# ML estimates for materials that may not exist

ML-r2SCAN+rVV10 with HSE06 band edges run on nickel monoboride (110) (Cmcm)/AgScO2(01-12) (R-3m) Schottky contact, coincidence cell 3 (remark: this method failed a lab check) finished: n-type Schottky barrier = 1.44 eV
ML-r2SCAN+rVV10 with HSE06 band edges run on platinum(111) (Fm-3m)/BaMg2As2(0001) (P-3m1) Schottky contact (remark: this method failed a lab check) finished: n-type Schottky barrier = 0.57 eV
ML-r2SCAN+rVV10 with HSE06 band edges run on I4/mmm WSi2(001) on Fm-3m Li2Se(110) (remark: this method failed a lab check) finished: n-type Schottky barrier = 1.48 eV
ML-r2SCAN+rVV10 with HSE06 band edges run on platinum(111) (Fm-3m)/ruthenium diarsenide (010) (Pnnm) Schottky contact (remark: this method failed a lab check) finished: n-type Schottky barrier = 0.02 eV
ML-r2SCAN+rVV10 with HSE06 band edges run on niobium arsenide (001) (I4_1md)/Tm4Nb2O9(0001) (P-3c1) Schottky contact (remark: this method failed a lab check; 4f levels left out) finished: n-type Schottky barrier = 0.92 eV
ML-r2SCAN+rVV10 with HSE06 band edges run on I41/amd MoB(001) on F-43m CuI(111)B, fit 4 (remark: this method failed a lab check) finished: n-type Schottky barrier = 1.77 eV
ML-r2SCAN+rVV10 with HSE06 band edges run on titanium digermanide (001) (Fddd)/niobium pentoxide (001) (C2/c) Schottky contact (remark: this method failed a lab check) finished: n-type Schottky barrier = 0.37 eV
ML-r2SCAN+rVV10 with HSE06 band edges run on Fddd TiGe2(111) on P63/mmc InSe(0001) (remark: this method failed a lab check) finished: n-type Schottky barrier = -0.06 eV